ML estimates for real and hypothetical materials

Calculations on cubic LaMg(100) with an orthorhombic LaScO3(100) overlayer with ML-r2SCAN+rVV10 (remark: this method failed a lab check) yield a work of interfacial separation of 1.63 J/m².
With ML-r2SCAN, we obtain for the (001) surface of Zr3W (P21/m) a H2O adsorption energy (r2SCAN) of -0.88 eV.